Estimated by a model fitted to DFT

Q: What does surrogate HSE give for Pt on C's site next to Zn on Si's site in 4H-SiC (P63mc)?
A: The E_bind ((Pt_C–Zn_Si)• formed from Pt_C•• + Zn_Si′, > 0 is attractive) is 3.15 eV.

Q: What does estimated HSE give for substitutional molybdenum on the silicon site paired with a copper interstitial defect in sinoite (Si₂N₂O)?
A: The E_bind ((Mo_Si–Cuᵢ)••• formed from Mo_Si•• + Cuᵢ•, > 0 is attractive) is -1.08 eV.

Q: What does ML-estimated HSE give for substitutional hafnium on the aluminum site paired with substitutional tin on the aluminum site in α-Al₂O₃ (R3̄c)?
A: The E_bind ((Hf_Al–Sn_Al)′′ formed from Hf_Al′ + Sn_Al′, > 0 is attractive) is 1.22 eV.

Task: estimate the estimated HSE result for substitutional manganese on the zinc site paired with substitutional tungsten on the gallium site in InGaZnO₄ (P2/m) (an ordered alloy).
Answer: E_bind (Fermi energy at the conduction band edge, > 0 is attractive) 0.09 eV

Task: estimate the ML-estimated HSE result for Be on Hf's site next to interstitial Cu in HfSiO4 (I41/amd).
Answer: E_bind ((Be_Hf–Cuᵢ)× formed from Be_Hf′′ + Cuᵢ••, > 0 is attractive) 3.58 eV

Task: estimate the ML-predicted HSE result for Cu on Si's site next to interstitial N in alpha-quartz SiO2 (P3221).
Answer: E_bind ((Cu_Si–Nᵢ)•• formed from Cu_Si× + Nᵢ••, > 0 is attractive) 3.27 eV

Task: estimate the surrogate HSE result for a carbon interstitial defect paired with a chromium interstitial defect in Si.
Answer: E_bind (neutral pair from neutral constituents, > 0 is attractive) 2.21 eV

Q: What does ML-HSE give for a substitutional molybdenum dopant paired with a substitutional oxygen dopant in diamond (C)?
A: The E_bind ((Mo_C–O_C)′ formed from Mo_C× + O_C′, > 0 is attractive) is 5.75 eV.

Task: estimate the ML-predicted HSE result for substitutional beryllium on the gallium site paired with substitutional chlorine on the phosphorus site in GaP.
Answer: E_bind (Fermi energy at mid-gap, > 0 is attractive) 1.2 eV

Q: What does ML-estimated HSE give for B on Si's site next to interstitial Cu in zinc-blende SiGe (F-43m) (an ordered alloy)?
A: The E_bind (neutral pair from neutral constituents, > 0 is attractive) is 1.61 eV.

Task: estimate the ML-HSE result for substitutional chlorine on the arsenic site paired with a vanadium interstitial defect in GaAs.
Answer: E_bind ((Cl_As–vanadiumᵢ)× formed from Cl_As× + vanadiumᵢ×, > 0 is attractive) 0.85 eV

Task: estimate the estimated HSE result for substitutional cadmium on the hafnium site paired with a beryllium interstitial defect in ferroelectric orthorhombic HfO₂.
Answer: E_bind ((Cd_Hf–Beᵢ)′′ formed from Cd_Hf′′ + Beᵢ×, > 0 is attractive) 0.44 eV

Task: estimate the surrogate HSE result for substitutional boron on the titanium site paired with a hydrogen interstitial defect in anatase (TiO₂).
Answer: E_bind (neutral pair from neutral constituents, > 0 is attractive) 3.44 eV

Task: estimate the surrogate HSE result for a vacancy of Ge next to interstitial Cu in diamond-cubic Ge (Fd-3m).
Answer: E_bind ((V_Ge–Cuᵢ)′ formed from V_Ge′′ + Cuᵢ•, > 0 is attractive) 1.35 eV

Q: What does ML-predicted HSE give for substitutional silicon on the aluminum site paired with an oxygen interstitial defect in AlN?
A: The E_bind (neutral pair from neutral constituents, > 0 is attractive) is 2.61 eV.

Q: What does ML-HSE give for Sc on Ga's site next to Te on N's site in wurtzite GaN (P63mc)?
A: The E_bind (neutral pair from neutral constituents, > 0 is attractive) is 0.1 eV.